Properties predicted by machine learning (not first-principles results).

Calculations on a NbB$_{2}$/SiGe(001) Schottky junction with ML-r2SCAN with HSE06 band edges (remark: this method failed a lab check) yield an n-type Schottky barrier of 0.66 eV.

Calculations on C$_{10}$H$_{8}$BrNO$_{3}$(011) surface [No. 4] with ML-r2SCAN+rVV10 yield an ionisation energy of 5.73 eV.

With ML-HSE06, we obtain for CaBr$_{2}$ (calcium bromide) [No. 166] an optical dielectric constant of 3.01.

Calculations on a neutral O vacancy in Tb6Ti3Cd6OsO24 [I-42m] (O-rich) with ML-r2SCAN yield a formation enthalpy of 3.07 eV.

Calculations on Cl$_{5}$Cs$_{2}$ORh [No. 63] with ML-r2SCAN yield an optical dielectric constant of 3.32.

With ML-r2SCAN+rVV10, we obtain for amorphous C$_{27}$N$_{23}$Si$_{5}$Ta$_{45}$ (density 2.987 g/cm³) (remark: a learned potential made the glass) an elastic modulus of 359 GPa.

With ML-r2SCAN with HSE06 band edges, we obtain for Y$_\text{Cu}$ in CuTa$_{2}$O$_{6}$ (copper(II) tantalate) [No. 111] (remark: further charges may be stable) a (+/0) thermodynamic transition level above the valence band edge of 2.80 eV.

With ML-HSE06 + SOC, we obtain for the Ga$_{0.125}$In$_{0.875}$As/Al$_{0.5}$Ga$_{0.5}$As$_{0.875}$P$_{0.125}$ heterojunction on In$_{0.375}$Al$_{0.625}$As(001) (remark: this method failed a lab check) a CBO (Al$_{0.5}$Ga$_{0.5}$As$_{0.875}$P$_{0.125}$ − In$_{0.875}$Ga$_{0.125}$As) of 0.88 eV.